Estimates for ideal, clean interfaces

We ran ML-predicted r2SCAN+rVV10 on CuScO2 (11-20)/cubic PbTiO3 (110) and found that its work of separation is 1.58 J/m².

We ran ML-predicted r2SCAN+rVV10 on Im-3m Fe(111) on Pm-3m LaPb3(111) and found that its work of separation is 2.18 J/m².

We ran ML-predicted r2SCAN+rVV10 on P63/mmc Zr(0001) on Pm-3m ScF3(110) (remark: this method failed a lab check: work of separation) and found that its work of separation is 1.26 J/m².

When I-4 ZnAl2Te4(100) on Fm-3m SrF2(110) is calculated with ML-predicted r2SCAN+rVV10, the work of separation is 0.17 J/m².

When Ta (111)/In6WO12 (0001) is calculated with ML-predicted r2SCAN+rVV10 (remark: this method failed a lab check: work of separation), the work of separation is 3.12 J/m².

We ran ML-predicted r2SCAN+rVV10 on AlB2-type YSi2 (10-10)/TiO2 (100) (P4_2/mnm) (remark: this method failed a lab check: work of separation) and found that its work of separation is 0.7 J/m².

When VNi3 (001)/RbBr (100) is calculated with ML-predicted r2SCAN+rVV10 (remark: this method failed a lab check: work of separation), the work of separation is 0.63 J/m².

When P63/mmc Hf(10-10) on I4/mmm ZrH2(112) is calculated with ML-predicted r2SCAN+rVV10, the work of separation is 3.69 J/m².

We ran ML-predicted r2SCAN+rVV10 on Imm2 Cu2GeTe3(010) on C2/m NbSb2(001) and found that its work of separation is 1.54 J/m².

We ran ML-predicted r2SCAN+rVV10 on HfB2 (0001)/SrCaSi (001) (remark: this method failed a lab check: work of separation) and found that its work of separation is 2.21 J/m².

When Be (0001)/Ba2In2O5 (100) is calculated with ML-predicted r2SCAN+rVV10 (remark: this method failed a lab check: work of separation), the work of separation is 2.74 J/m².

We ran ML-predicted r2SCAN+rVV10 on Ti8Se3 (001)/Zn (0001) and found that its work of separation is 2.08 J/m².